## β-Ga2O3/β-Al1.5Ga0.5O3 interface (substrate: β-Al1.5In0.25Ga0.25O3(010))
an ML model of a dielectric-dependent hybrid + SOC results
remark: this method failed a lab check
valence-band edge of β-Ga2O3 above that of β-Al1.5Ga0.5O3: 0.1 eV

## β-Al0.5In0.25Ga1.25O3/β-AlGaO3 interface (substrate: β-In0.25Ga1.75O3(010))
an ML model of a dielectric-dependent hybrid + SOC results
remark: this method failed a lab check
valence-band edge of β-Al0.5In0.25Ga1.25O3 above that of β-AlGaO3: 0.1 eV

## La0.5Bi0.5Ga0.5In0.5O3/CaHf0.25Sn0.75O3 interface (substrate: K0.5Ag0.5Ta0.75Sb0.25O3(001))
an ML model of a dielectric-dependent hybrid + SOC results
remark: this method failed a lab check
valence-band edge of La0.5Bi0.5Ga0.5In0.5O3 above that of CaHf0.25Sn0.75O3: 1.4 eV

## β-Al0.75In0.5Ga0.75O3/β-Ga2O3 interface (substrate: β-In0.25Ga1.75O3(−201))
an ML model of a dielectric-dependent hybrid + SOC results
remark: this method failed a lab check
valence-band edge of β-Al0.75In0.5Ga0.75O3 above that of β-Ga2O3: 0.2 eV

## SrSn0.75Ge0.25O3/KNbO3 interface (substrate: BiScO3(001))
an ML model of a dielectric-dependent hybrid + SOC results
remark: this method failed a lab check
valence-band edge of SrSn0.75Ge0.25O3 above that of KNbO3: -0.5 eV

## LaAl0.5Sc0.5O3/YGaO3 interface (substrate: PbSn0.75Ti0.25O3(001))
an ML model of a dielectric-dependent hybrid + SOC results
remark: this method failed a lab check
valence-band edge of LaAl0.5Sc0.5O3 above that of YGaO3: 0.0 eV

## SrHfO3/KTa0.75Nb0.25O3 interface (substrate: PbHf0.5Sn0.5O3(001))
an ML model of a dielectric-dependent hybrid + SOC results
remark: this method failed a lab check
valence-band edge of SrHfO3 above that of KTa0.75Nb0.25O3: -0.5 eV

## Sr0.5Pb0.5SnO3/BaSnO3 on SrTiO3(001)
an ML model of a dielectric-dependent hybrid + SOC results
remark: this method failed a lab check
valence-band edge of Sr0.5Pb0.5SnO3 above that of BaSnO3: 1.3 eV